Q: What does ML-r2SCAN give for the (131) surface of MgPrGe3 (space group Cmcm)?
A: The specific surface energy is 0.59 J m-2.